Output of a DFT surrogate.

Ge0.25Si0.75/Si0.0625Ge0.84375Sn0.09375 heterojunction, pseudomorphic on Si0.59Ge0.41(001); ML-HSE06 + SOC (remark: this method failed a lab check); conduction band offset of Si0.0625Ge0.84375Sn0.09375 with respect to Si0.75Ge0.25 0.33 eV
tetragonal Pd4S(110) on top of trigonal La2O3(01-11); ML-r2SCAN+rVV10 with HSE06 band edges (remark: this method failed a lab check); n-type SBH 2.74 eV
Bi2CF2 (P-3m1), at 300 K; ML-r2SCAN; κ_lat without phonon-isotope scattering 2.99 W/mK
amorphous Sb0.06Se0.94; ML-r2SCAN+D3 (remark: a learned potential made the glass); per-atom formation energy 0.07 eV/atom